# Output of a DFT surrogate for materials that may not exist

When La2RhCuI2S2 (P-4m2) (at 300 K) is calculated with ML-DFT-r2SCAN, the CV is 1.5 MJ/(m³ K).